Surrogate-model predictions

Crystal; Case; Method; Binding energy with pair and constituents neutral [eV]
zircon (ZrSiO4); interstitial N beside Mo substituting for Zr; surrogate HSE06; 1.93